Surrogate-model predictions

Formula	Method	Remark	W$_{sep}$ [J/m^2]
nickel disilicide (111)/Ba$_3$SnO(111) junction	ML-estimated r²SCAN+rVV10	-	1.96
TaNi$_3$(001)/gallium(III) selenide (010) junction	ML-estimated r²SCAN+rVV10	this method failed a lab check: work of separation	1.86
copper(001)/bismuth oxide (010) (bismite structure) stack	ML-estimated r²SCAN+rVV10	this method failed a lab check: a work of adhesion's change between two substrates	0.93
dizirconium silicide (101)/Y$_5$Si$_3$(10-10) junction	ML-estimated r²SCAN+rVV10	-	2.93
Ti$_6$Ge$_5$(110)/LuRh$_2$(111) junction	ML-estimated r²SCAN+rVV10	-	4.27
silver(111)/lead(II) oxide (001) (litharge structure) stack	ML-estimated r²SCAN+rVV10	this method failed a lab check: a work of adhesion's change between two substrates	0.63
nickel(111)/hafnium nitride (001) (rock salt structure) stack	ML-estimated r²SCAN+rVV10	this method has passed no lab check, and failed one on pairs that react	3.67
I4/m Nb5Te4(100) on Pm-3m FeRh(110)	ML-estimated r²SCAN+rVV10	-	1.01
nickel diantimonide (010)/germanium difluoride (100) junction	ML-estimated r²SCAN+rVV10	this method failed a lab check: work of separation	0.5
Pmmn TaNi3(100) on P-3m1 BaMg2Bi2(10-11)	ML-estimated r²SCAN+rVV10	this method failed a lab check: work of separation	1.7
ferroelectric orthorhombic hafnium oxide (100)/cadmium diphosphide (010) junction	ML-estimated r²SCAN+rVV10	-	0.68
strontium hydride bromide (001)/lithium peroxide (10-12) junction	ML-estimated r²SCAN+rVV10	-	0.57